Machine-learning estimates, not calculations

We ran ML-predicted r²SCAN+rVV10 on Fm-3m ThGe(100) on Fm-3m BaO(100) (remark: this method failed a lab check: work of separation) and found that its ideal work of separation (W_sep) is 1.1 J m⁻².